Properties predicted by machine learning for materials that may not exist (not simulated directly)

compound & symmetry & case & functional & remark & result \\
\hline
NaWSbO$_{6}$ & P$\bar{1}$ & - & ML-r2SCAN meta-GGA & - & dE_g/dP 21 meV/GPa \\
NaYHf2S6 & C2/m & - & ML-HSE06 hybrid DFT & - & estimated direct band gap 3.02 eV \\
H$_{16}$C$_{22}$N$_{4}$O$_{3}$ & Pna2$_{1}$ & - & ML-r2SCAN+rVV10 & - & energy separation between the two highest valence bands 0.002 eV \\
CeNbAl$_{2}$GeRu & P4/nmm & - & ML-r2SCAN meta-GGA & - & ρλ 24.1 ×10⁻¹⁶ Ω m² \\
Rb$_{2}$LiNpO$_{4}$ & P2/m & - & ML-r2SCAN shifted to the HSE06 gap & - & static refractive index n(0) 1.85 \\
Na$_{4}$CePu$_{3}$S$_{8}$ & R$\bar{3}$m & - & ML-r2SCAN meta-GGA & - & in-plane (ab) electron effective mass 16.7 m_e \\
Ra$_{2}$MgHg$_{2}$O$_{4}$Cl$_{2}$ & I4/mmm & - & ML-r2SCAN shifted to the HSE06 gap & - & ordinary refractive index at 589 nm 2.09 \\
Ca$_{2}$SnSe$_{3}$ & Immm & - & ML-HSE06 hybrid DFT & - & reflectance in the transparent region below the gap 0.243 \\
PrBi$_{2}$O$_{4}$I & P4/mmm & - & ML-r2SCAN meta-GGA & - & infrared intensity I$_{IR}$ of the strongest IR-active phonon 5082 km/mol \\
GdCr$_{2}$ & I4$_{1}$/amd & - & ML-r2SCAN meta-GGA & - & speed of longitudinal sound waves 3.62 km/s \\
Sc$_{7}$NbGa$_{7}$Te$_{14}$ & C2/c & - & ML-r2SCAN+rVV10 & - & net magnetization 0.003 μ_B/atom \\
MgZnF$_{4}$ & I4/mcm & - & ML-r2SCAN meta-GGA & - & Debye temperature θ$_{D}$ from the average phonon frequency 552 K \\
PtF$_{4}$ (platinum tetrafluoride) & Fdd2 & - & ML-r2SCAN and HSE06 & - & maximum longitudinal piezoelectric modulus e 0.25 C/m2 \\
Be$_{2}$ZnGeB$_{4}$Se$_{7}$ & C222$_{1}$ & - & ML-HSE06 hybrid DFT & - & reflectance in the transparent region below the gap 0.215 \\
Sc$_{4}$Hf$_{4}$SnC$_{6}$ & P2/m & - & ML-r2SCAN meta-GGA & - & Young's modulus 224 GPa \\
As$_{3}$O$_{4}$ & Fd$\bar{3}$m & - & ML-r2SCAN meta-GGA & - & crystal binding energy relative to isolated atoms 3.90 eV per atom \\
BaSiGeWO$_{8}$ & P2/c & - & ML-r2SCAN meta-GGA & - & E$_{CB2}$ − E$_{CB1}$ 0.04 eV \\
NaLiMgF$_{4}$ & Imma & - & ML-r2SCAN shifted to the HSE06 gap & - & refractive index for 589 nm light polarised parallel to the c-axis 1.35 \\
CaNi(TeO$_{4}$)$_{2}$ & R$\bar{3}$ & - & ML-r2SCAN+U & - & mass density 5.30 g/cm³ \\
KBa$_{3}$TaO$_{6}$ & R$\bar{3}$c & (10$\bar{1}$1) face, from the bulk band edges & ML-r2SCAN meta-GGA & - & CBM depth below vacuum -0.33 eV \\
La8RuGa2 & C2/m & - & ML-r2SCAN meta-GGA & - & reflectivity at 650 nm 61.5 % \\
Zr$_{5}$ON$_{4}$ & Immm & - & ML-r2SCAN meta-GGA & - & reflectivity at 650 nm 89.5 % \\
SrSe2S & P-421m & - & ML-r2SCAN+rVV10 and r2SCAN & - & dimensionless Fröhlich coupling strength for electrons 1.57 \\
ZrTe & Fm-3m & - & ML-r2SCAN meta-GGA & - & total density of states (TDOS) at E$_{F}$ 0.84 per eV per atom \\
PtAlSi & P4/nmm & - & ML-r2SCAN meta-GGA & - & CIE L* 76.8 \\
Sn6Nb5S16 & Cm & - & ML-r2SCAN+rVV10 & - & reflectivity at 450 nm 36.8 % \\
CsFrSe4U & P21/m & - & ML-r2SCAN + SOC & - & conduction-band spin splitting Δ$_{c}$ 0.0 meV \\
BaYCuTe3 & Cmcm & interstitial H, in the growth that favours it most & ML-r2SCAN+rVV10 with HSE06 band edges & further charges may be stable & defect formation energy at the valence band maximum (q = 0) 2.20 eV \\
SnMgCrIr$_{3}$ & Pmmm & - & ML-r2SCAN+rVV10 & - & FM stabilisation energy against the most favourable competing order -92 meV per magnetic atom \\
Bi2NiO4 & P2/m & - & ML-r2SCAN meta-GGA & - & Debye temperature θ$_{D}$ from the average phonon frequency 523 K \\
CaNH & R3m & - & ML-r2SCAN + SOC & - & spin-splitting parameter α of the conduction band 0.0622 eV Å \\
Sc$_{2}$GaNiN & P4/mmm & - & ML-r2SCAN meta-GGA & - & stiffness coefficient c$_{44}$ 77.9 GPa \\